Estimated by a model fitted to DFT

- PtSn(10-10)/Ta3B2(111): ML-estimated r2SCAN+rVV10 separation work 2.9 J/m^2